Surrogate-model predictions

Task: estimate the surrogate r2SCAN result for Sn(i) diffusion in tetragonal ZrO2 (space group P42/nmc) (q = +4).
Answer: migration barrier 2.7 eV

Q: What does ML-predicted HSE06 give for Mo(i) diffusion in 3C-SiC (space group F-43m) (q = +2)?
A: The migration barrier is 2.64 eV.

Task: estimate the ML-HSE06 result for manganese in an interstitial position adjacent to chromium in an interstitial position in ZnO (remark: shallow levels aren't counted).
Answer: transition level above valence band (+2/+1) 1.53 eV

Q: What does surrogate HSE06 give for nitrogen in an interstitial position adjacent to fluorine in an interstitial position in monoclinic HfO2 (space group P21/c)?
A: The binding energy (positive if they attract) (F_i(-1) + N_i(+2) → F_i–N_i(+1)) is 1.26 eV.

Task: estimate the ML-estimated HSE06 result for phosphorus incorporated on the aluminum sublattice adjacent to carbon incorporated on the aluminum sublattice in AlN (remark: shallow levels aren't counted).
Answer: transition level above valence band (+1/0) 3.82 eV

Q: What does ML-r2SCAN give for Br migration by the vacancy mechanism in YF3 (space group Pnma) (orthorhombic, on F's site, paired with a vacancy of F, charge +1)?
A: The migration barrier is 2.05 eV.

Task: estimate the estimated HSE06 result for Fe on Al's site next to interstitial O in α-Al2O3 (space group R-3c) (remark: shallow levels aren't counted).
Answer: transition level below conduction band (+1/0) 6.73 eV

Task: estimate the ML-estimated HSE06 result for an oxygen-site vacancy adjacent to nitrogen incorporated on the oxygen sublattice in cuprite Cu2O.
Answer: binding energy (positive if they attract) (N_O(-1) + v_O(0) → N_O–v_O(-1)) 0 eV

Task: estimate the surrogate HSE06 result for nickel in an interstitial position adjacent to sulfur incorporated on the oxygen sublattice in beta-Ga2O3 (space group C2/m) (remark: shallow levels aren't counted).
Answer: transition level above valence band (+4/+2) 1.04 eV

Q: What does ML-HSE06 give for magnesium incorporated on the calcium sublattice adjacent to arsenic incorporated on the calcium sublattice in alpha-CaF2?
A: The binding energy (positive if they attract) (As_Ca(-3) + Mg_Ca(0) → As_Ca–Mg_Ca(-3)) is 0.39 eV.

Task: estimate the ML-estimated HSE06 result for oxygen incorporated on the sulfur sublattice adjacent to arsenic incorporated on the sulfur sublattice in 2H-WS2 (remark: shallow levels aren't counted).
Answer: transition level above valence band (0/-1) 0.25 eV

Q: What does ML-HSE06 give for Fe on Zr's site next to Ta on Hf's site in HfZrO4 (space group Pc) (an ordered alloy)?
A: The binding energy (positive if they attract) (Fermi level at the conduction band's bottom) is -0.96 eV.